Ca₃Cu₂S₄H₂ in I4/mmm, No. 139 / ML-r2SCAN+rVV10 / elastic constant (C11) 120 GPa
Ta₁₈FeCo₂Tc₂Rh in P6₃mc, No. 186 / ML-r2SCAN meta-GGA / elastic constant (C11) 376 GPa
Pd₂Ga₃Al₆ in R3̄m, No. 166 / ML-r2SCAN meta-GGA / elastic constant (C11) 138 GPa
Hf₂GaAl in P4/mmm, No. 123 / ML-r2SCAN meta-GGA / elastic constant (C11) 187 GPa
C₁₃H₁₈F₂O₇ in P1, No. 1 / ML-r2SCAN+rVV10 / elastic constant (C11) 23 GPa
NbNiBi in F-43m / ML-r2SCAN meta-GGA / elastic constant (C11) 231 GPa
Rb₂ZnSnTe₄ in C2/c, No. 15 / ML-r2SCAN+rVV10 / elastic constant (C11) 30 GPa
ScRh2CuB in P4/mmm / ML-r2SCAN meta-GGA / elastic constant (C11) 341 GPa
TiNb₂Zn in P4/mmm, No. 123 / ML-r2SCAN meta-GGA / elastic constant (C11) 181 GPa
Tb2Pd2Ta in P4/mbm / ML-r2SCAN meta-GGA / elastic constant (C11) 147 GPa
TlNpO₃ in P4/mbm, No. 127 / ML-r2SCAN meta-GGA / elastic constant (C11) 147 GPa
Y2Ni2Te in P63/mmc / ML-r2SCAN meta-GGA / elastic constant (C11) 138 GPa
TiCuAs₂ in P4/nmm, No. 129 / ML-r2SCAN meta-GGA / elastic constant (C11) 193 GPa
MnAl₃Co₂Ni₄ in Pmmn, No. 59 / ML-r2SCAN meta-GGA / elastic constant (C11) 301 GPa
TiPd₄Zn₃ in I4/mmm, No. 139 / ML-r2SCAN meta-GGA / elastic constant (C11) 239 GPa
VZn₂AsO₇ in I4̄2d, No. 122 / ML-r2SCAN+U+rVV10 / elastic constant (C11) 214 GPa